ML-r2SCANh predicts that NdMoN3 [Pna21] (remark: 4f levels left out) has a predicted least direct gap of 2.02 eV.
ML-DFT (r2SCAN) gives YZn2Ga9 [P6/mmm] an interband ε2 (3 eV) of 12.1.